the (1 1 0) K<sub>2</sub>SnTe<sub>5</sub> surface (No. 140) was studied in ML-r²SCAN+rVV10, where its specific surface energy equals 0.29 J m⁻². the (10-10) Th<sub>2</sub>Fe<sub>2</sub>Cl surface (No. 194) was studied in ML-DFT (r2SCAN), where its specific surface energy equals 0.95 J m⁻².